Machine-learning estimates for known or invented materials (not calculations).

ML-r2SCAN+rVV10 with HSE06 band edges predicts that a MgSe(100)/TiCoSb(110) stack has a valence-band edge of MgSe above that of TiCoSb of -1.6 eV. ML-r2SCAN+rVV10 with HSE06 band edges gives F-43m AlSb(110) on Ibam SiS2(100) a valence-band edge of AlSb above that of SiS2 of 2.2 eV. ML-r2SCAN+rVV10 with HSE06 band edges gives a K2PdCl4(100)/Cu3AsS4(110) stack a valence-band edge of K2PdCl4 above that of Cu3AsS4 of -1.0 eV. ML-r2SCAN+rVV10 with HSE06 band edges predicts that a ZrS3(001)/cubic C(110) stack has a valence-band edge of ZrS3 above that of C of 0.2 eV. ML-r2SCAN+rVV10 with HSE06 band edges predicts that a NaMgF3(001)/InGaAs2(100) [zincblende (110)] stack has a valence-band edge of NaMgF3 above that of InGaAs2 of -6.2 eV. ML-r2SCAN+rVV10 with HSE06 band edges predicts that a Cs2HgO2(110)/CaIn2P2(10-10) stack has a valence-band edge of Cs2HgO2 above that of CaIn2P2 of -3.1 eV. ML-r2SCAN+rVV10 with HSE06 band edges gives a Te(10-10)/Ca3BN3(110) stack a valence-band edge of Te above that of Ca3BN3 of 0.0 eV. ML-r2SCAN+rVV10 with HSE06 band edges gives R-3m Ba3P2O8(0001) on Pn-3m Cu2O(111), fit 2 a valence-band edge of Ba3P2O8 above that of Cu2O of -2.3 eV.